Formula	Symmetry	Case	Functional	Remark	Result
Ti₄Si₂As₃	P6₃/mmc	-	ML-r²SCAN	-	estimated band gap 0.00 eV
ThFe₃Al₂	Cmmm	-	ML-r²SCAN	-	shear modulus 62 GPa
Ru/a-SiO₂	-	-	ML-r²SCAN	a learned potential made the glass; this method failed a lab check	effective work function 4.39 eV
Im-3m Cr(100) on Cmmm Nb5B6(010)	-	-	ML-r2SCAN+rVV10	this method failed a lab check	work of separation 4.60 J/m²
NiAl(110) contact to ThS₂(100)	-	-	ML-r2SCAN+rVV10 with HSE06 band edges	this method failed a lab check	electron barrier -0.14 eV
CuZn₂InS₄	I-42m	magnesium replacing copper (MgCu), under the most favorable growth conditions for the defect	ML-r2SCAN with HSE06 band edges	further charges may be stable	formation energy with Fermi level in mid gap 0.19 eV
ML BiOI/NiAl(110)	-	-	ML-r2SCAN+rVV10 with HSE06 band edges	this method failed a lab check	electron barrier -0.17 eV
AgScTe₂ (11-20)	P-3m1	-	ML-r²SCAN	-	ionization energy 5.17 eV
TmSc3Cu2	P3121	-	ML-r²SCAN	-	plasma frequency 1.60 eV
SnNbO₃F	Pna2₁	-	ML-r²SCAN	-	estimated band gap 2.55 eV
BiAlSnO₅ (102)	P2₁/c	-	ML-r²SCAN	-	ionization energy 6.41 eV
amorphous Ge₀.₂As₀.₁₃Se₀.₆₇	-	-	ML-r2SCAN+D3	a learned potential made the glass	estimated gap without tail states 1.79 eV